Estimated by a model fitted to DFT

ML-estimated r2SCAN+rVV10 gives the ZrW$_{2}$ (110) (Fd$\bar{3}$m)/Ta (110) (Im$\bar{3}$m) interface a work of separation of 4.9 J/m².